Estimated by a model fitted to DFT

At the ML-predicted HSE06 level, the Ge_Al substitutional defect and Sn on the Al sublattice side by side in wurtzite AlN shows an association energy for Ge_Al(+1) + Sn_Al(-1) → Ge_Al–Sn_Al(0) of 0.68 eV.